BaMgGe (P63/mmc) by ML-DFT-r2SCAN → plasma energy ħω_p 1.03 eV
amorphous Si₃₄.₇Mg₁.₈O₄₈.₃N₁₅.₂ by an ML model of a learned potential → volumetric mass density 2.48 g/cc
amorphous arsenic-selenium (17 at.% As and 83 at.% Se) by ML-r²SCAN+D3 (remark: a learned potential made the glass) → formation energy 0.05 eV per atom
amorphous Hf₁₇Sr₁₁.₁Si₈.₉O₆₃ by ML-DFT-r2SCAN (remark: a learned potential made the glass) → static dielectric constant ε_0 12.6
CsBiTeO₆ (P312, No. 149), (112̄2)-oriented surface by ML-DFT-r2SCAN → ionization potential (IP) 6.37 eV
Ba₂Zn₂ClF₇ (P2₁/m, No. 11) by ML-r²SCAN+U → shear modulus G 27.0 GPa
interface between Sc(0001) and V-terminated V₃Si(001) by ML-r²SCAN+rVV10 (remark: this method failed a lab check) → work of separation (WoS) 3.58 J/m^2
NiPd₂Ag (P4/mmm, No. 123) by ML-DFT-r2SCAN → E_f 0.00 eV per atom
SrIrGa₄ (Cmcm, No. 63) by ML-DFT-r2SCAN → plasma energy ħω_p 4.62 eV
TiAlAg₈ (I4/mmm, No. 139) by ML-r²SCAN, quasi-harmonic to first order → average linear CTE at 300 K (r2SCAN) 18.3 ppm/°C
NbVMoO₆ (C2/c, No. 15), native vanadium interstitial by ML-DFT-HSE06 (remark: further charges may be stable) → charge-state transition level (+/0) referenced to the VBM 1.38 eV
In₂RuH₆ (Fm3̄m, No. 225), (110)-oriented surface by ML-DFT-r2SCAN → surface energy per unit area 0.21 J/m^2